{"compound": "C9H7NO4Zn", "space_group": "C2/c", "system": "F-on-O substitution (F_O)", "method": "ML-HSE", "remark": "further charges may be stable", "ε(0/+1) − Ev [eV]": 3.14}
{"compound": "LiCu2AsS4", "space_group": "I-42m", "system": "C on As's site", "method": "ML-r²SCAN+rVV10 with HSE06 band edges", "remark": "further charges may be stable", "ε(-1/0) − Ev [eV]": 0.27}
{"compound": "Ga3CrTe6(10-1) surface", "space_group": "P2/c", "method": "ML-RPBE", "specific surface energy [J/m^2]": 0.03}
{"compound": "LaMgB3O7(110) surface", "space_group": "Cmme", "system": "from the bulk band edges", "method": "ML-HSE", "ionization potential [eV]": 8.26}